Estimates for ideal, clean interfaces

C2/c SnNb2O6(100) on R-3 CaPtF6(01-12) / surrogate r2SCAN+rVV10 / work of separation: 0.25 J/m²
Fm-3m TaN(100) on P4/nmm ZrSiS(001) / surrogate r2SCAN+rVV10 / work of separation: 1.53 J/m²